Ac3As2P (P-3m1) by ML-r2SCAN meta-GGA → formation energy -1.8 eV per atom
YTaPd3RhAu (P21/m) by ML-r2SCAN meta-GGA → formation energy -0.6 eV per atom
La7Au2Sn2 (Imm2) by ML-r2SCAN meta-GGA → formation energy -0.7 eV per atom
TlZn6In5Se14 (P-1) by ML-r2SCAN meta-GGA → formation energy -0.7 eV per atom
Ti2P5O16 (P2_1/c) by ML-r2SCAN meta-GGA → formation energy -2.6 eV per atom
Zn5BeSe4I4 (P-42m) by ML-HSEsol → formation energy -0.7 eV per atom
PdAg6Au5 (Immm) by ML-r2SCAN meta-GGA → formation energy -0.1 eV per atom
Tl2CuBiSe4 (Fddd) by ML-r2SCAN meta-GGA → formation energy -0.3 eV per atom
La16Al22GaCu14Pd4 (P-62m) by ML-r2SCAN meta-GGA → formation energy -0.5 eV per atom
La2Mg16Al (R3m) by ML-r2SCAN meta-GGA → formation energy -0.1 eV per atom
SrTiPt2Zn (I-4m2) by ML-r2SCAN meta-GGA → formation energy -0.8 eV per atom
Ca4Nb25O40 (P2/m) by ML-r2SCAN meta-GGA → formation energy -2.7 eV per atom